Machine-learning estimates (not first-principles results)

Calculations on Co on Mg's site in MgSiAs2 (space group I-42d) with ML-HSE06 (remark: further charges may be stable) yield a (+1/0) donor level above the valence band of 0.01 eV.
With ML-HSE06, we obtain for Mg3IrO8·4H2O (space group P-1) a predicted E_gap of 1.77 eV.